According to ML-DFT (r2SCAN), Mg9Mn4As3Pd8 [R-3m, #166] has an energy of formation of -0.58 eV/atom.

At the ML-DFT (r2SCAN) level, Pt4CuZn3 [I4/mmm] shows an energy of formation of -0.52 eV/atom.